Estimates for ideal, clean interfaces

Calculations on P-3m1 TiS2(0001) on Pnma AlO2H(100) with ML-predicted r2SCAN+rVV10 yield a W_sep of 0.29 J/m2. Calculations on Sc2O2S(0001) [P63/mmc] with a Pt3Si(11-1) [C2/m] overlayer with ML-predicted r2SCAN+rVV10 (remark: this method failed a lab check: work of separation) yield a W_sep of 0.98 J/m2. With ML-predicted r2SCAN+rVV10, we obtain for Gd3NbO7(010) [Cmcm] with a SrTe(100) [Fm-3m] overlayer a W_sep of 0.57 J/m2. With ML-predicted r2SCAN+rVV10, we obtain for P-6m2 WN(0001) on R-3m MoB2(10-11) a W_sep of 5.83 J/m2.